an ML model of a dielectric-dependent hybrid + spin-orbit coupling predicts that PbTiO3/PbZr0.25Ti0.75O3 on PrScO3(001) (remark: this method failed a lab check) has a conduction band offset Ec(PbZr0.25Ti0.75O3) − Ec(PbTiO3) of 0.0 eV.
an ML model of a dielectric-dependent hybrid + spin-orbit coupling gives the SrGe0.25Sn0.75O3/AgTaO3 heterojunction, coherently strained to (001)-oriented LaScO3 (remark: this method failed a lab check) a conduction band offset Ec(AgTaO3) − Ec(SrSn0.75Ge0.25O3) of 0.4 eV.
an ML model of a dielectric-dependent hybrid + spin-orbit coupling predicts that the KNb0.5Ta0.5O3/KNbO3 heterojunction, coherently strained to (001)-oriented GdScO3 (remark: this method failed a lab check) has a conduction band offset Ec(KNbO3) − Ec(KTa0.5Nb0.5O3) of -0.3 eV.
an ML model of a dielectric-dependent hybrid + spin-orbit coupling predicts that the Pb0.5Ca0.5TiO3/KTaO3 heterojunction, coherently strained to (001)-oriented SrTiO3 (remark: this method failed a lab check) has a conduction band offset Ec(KTaO3) − Ec(Ca0.5Pb0.5TiO3) of 0.0 eV.
an ML model of a dielectric-dependent hybrid + spin-orbit coupling gives β-Ga2O3/β-Al0.25Lu1.75O3 on β-Ga2O3(−201) (remark: this method failed a lab check) a conduction band offset Ec(β-Al0.25Lu1.75O3) − Ec(β-Ga2O3) of 1.9 eV.
an ML model of a dielectric-dependent hybrid + spin-orbit coupling gives the PbTi0.75Zr0.25O3/Pb0.5Sr0.5TiO3 heterojunction, coherently strained to (001)-oriented Sr0.5Pb0.5TiO3 (remark: this method failed a lab check) a conduction band offset Ec(Sr0.5Pb0.5TiO3) − Ec(PbZr0.25Ti0.75O3) of 0.2 eV.
an ML model of a dielectric-dependent hybrid + spin-orbit coupling gives β-Ga2O3/β-Al0.5In0.5GaO3 on β-Al1.25In0.5Ga0.25O3(001) (remark: this method failed a lab check) a conduction band offset Ec(β-Al0.5In0.5GaO3) − Ec(β-Ga2O3) of 0.0 eV.
an ML model of a dielectric-dependent hybrid + spin-orbit coupling gives the KNbO3/Y0.5La0.5LuO3 heterojunction, coherently strained to (001)-oriented SrHf0.5Ti0.5O3 (remark: this method failed a lab check) a conduction band offset Ec(La0.5Y0.5LuO3) − Ec(KNbO3) of 3.9 eV.
an ML model of a dielectric-dependent hybrid + spin-orbit coupling predicts that SrTiO3/KTa0.75Sb0.25O3 on SrZr0.5Sn0.5O3(001) (remark: this method failed a lab check) has a conduction band offset Ec(KTa0.75Sb0.25O3) − Ec(SrTiO3) of 0.1 eV.
an ML model of a dielectric-dependent hybrid + spin-orbit coupling predicts that LaAl0.75Lu0.25O3/YSc0.25In0.75O3 on SrTiO3(001) (remark: this method failed a lab check) has a conduction band offset Ec(YSc0.25In0.75O3) − Ec(LaAl0.75Lu0.25O3) of -0.6 eV.
an ML model of a dielectric-dependent hybrid + spin-orbit coupling gives the BaSnO3/SrTi0.25Zr0.75O3 heterojunction, coherently strained to (001)-oriented LaYO3 (remark: this method failed a lab check) a conduction band offset Ec(SrZr0.75Ti0.25O3) − Ec(BaSnO3) of 1.9 eV.
an ML model of a dielectric-dependent hybrid + spin-orbit coupling predicts that PbHfO3/Ba0.5Pb0.5SnO3 on LaScO3(001) (remark: this method failed a lab check) has a conduction band offset Ec(Ba0.5Pb0.5SnO3) − Ec(PbHfO3) of -1.1 eV.
an ML model of a dielectric-dependent hybrid + spin-orbit coupling predicts that the β-Al0.25In0.25Ga1.5O3/β-Al1.5In0.25Ga0.25O3 heterojunction, coherently strained to (010)-oriented β-Al0.5Ga1.5O3 (remark: this method failed a lab check) has a conduction band offset Ec(β-Al1.5In0.25Ga0.25O3) − Ec(β-Al0.25In0.25Ga1.5O3) of 1.0 eV.
an ML model of a dielectric-dependent hybrid + spin-orbit coupling predicts that the β-Ga2O3/β-Ga1.75Al0.25O3 heterojunction, coherently strained to (010)-oriented β-Al0.25In0.25Ga1.5O3 (remark: this method failed a lab check) has a conduction band offset Ec(β-Al0.25Ga1.75O3) − Ec(β-Ga2O3) of 0.2 eV.
an ML model of a dielectric-dependent hybrid + spin-orbit coupling predicts that the β-Ga1.5Al0.5O3/β-In0.25Al0.75GaO3 heterojunction, coherently strained to (010)-oriented β-Al0.25In0.25Ga1.5O3 (remark: this method failed a lab check) has a conduction band offset Ec(β-Al0.75In0.25GaO3) − Ec(β-Al0.5Ga1.5O3) of 0.1 eV.
an ML model of a dielectric-dependent hybrid + spin-orbit coupling gives the KNbO3/BiInO3 heterojunction, coherently strained to (001)-oriented SrTiO3 (remark: this method failed a lab check) a conduction band offset Ec(BiInO3) − Ec(KNbO3) of 1.5 eV.